Surrogate-model predictions

compound & functional & remark & result \\
\hline
R-3m HgIn(10-14) on I4/mmm NbPd3(112) & ML-estimated r2SCAN+rVV10 & - & separation work 2.42 J m⁻² \\
MAX-phase Ti2GaN(0001) on top of rock-salt GdSb(100) & ML-estimated r2SCAN+rVV10 & - & separation work 2.81 J m⁻² \\
tetragonal NbAs(001) on top of olivine-type Ca2GeO4(100) & ML-estimated r2SCAN+rVV10 & this method failed a lab check: work of separation & separation work 1.51 J m⁻² \\
hexagonal Ti(10-10) on top of cubic GaSb(110) & ML-estimated r2SCAN+rVV10 & this method failed a lab check: work of separation & separation work 2.83 J m⁻² \\
Be(0001) on BaO(001) (rock salt structure) & ML-estimated r2SCAN+rVV10 & this method failed a lab check: a work of adhesion's change between two substrates & ideal work of separation (W_sep) 0.72 J m⁻² \\
P4/nmm HfSiS(001) on I4/mmm In(001) & ML-estimated r2SCAN+rVV10 & - & separation work 0.42 J m⁻² \\
B2 TbMg(100) on top of δ-ZnCl2(100) & ML-estimated r2SCAN+rVV10 & this method failed a lab check: work of separation & separation work 2.15 J m⁻² \\
cubic ZrRh3(100) on top of tetragonal PtS(101) & ML-estimated r2SCAN+rVV10 & this method failed a lab check: work of separation & separation work 3.01 J m⁻² \\
I4/mmm NbPd3(001) on R-3 YI3(0001) & ML-estimated r2SCAN+rVV10 & this method failed a lab check: work of separation & separation work 0.65 J m⁻² \\
tetragonal TiAl3(001) on top of scheelite-type ZrGeO4(001) & ML-estimated r2SCAN+rVV10 & this method failed a lab check: work of separation & separation work 1.66 J m⁻² \\
rutile IrO2(100) on top of rutile RuO2(100) & ML-estimated r2SCAN+rVV10 & - & separation work 4.9 J m⁻² \\
W2B(101)–Co(0001) interface & ML-estimated r2SCAN+rVV10 & this method has passed no lab check, and failed one on pairs that react & ideal work of separation (W_sep) 5.01 J m⁻² \\
MgWO4(010)–CuPd(110) interface & ML-estimated r2SCAN+rVV10 & this method failed a lab check: a work of adhesion's change between two substrates & ideal work of separation (W_sep) 0.8 J m⁻² \\
cubic YZn(100) on top of tetragonal AgYTe2(001) & ML-estimated r2SCAN+rVV10 & this method failed a lab check: work of separation & separation work 1.33 J m⁻² \\
I41/amd Sn(110) on Pnma IrSi(010) & ML-estimated r2SCAN+rVV10 & - & separation work 2.26 J m⁻² \\
SrO(001)–K(110) interface & ML-estimated r2SCAN+rVV10 & this method failed a lab check: a work of adhesion's change between two substrates & ideal work of separation (W_sep) 0.3 J m⁻² \\